ML-estimated heat of formation of MnONBr at 300 K: -0.73 eV atom⁻¹

Inset: TlCF$_{3}$; ML-estimated formation enthalpy per atom = -1.7 eV/at..

The ML-estimated heat of formation of hexagonal Ga$_{3}$RuY$_{10}$ (P6$_{3}$/mmc) lies near -0.40 eV per atom.

The ML-estimated enthalpy of formation from the elements of Au$_{2}$Cl is on the order of -0.14 eV/atom.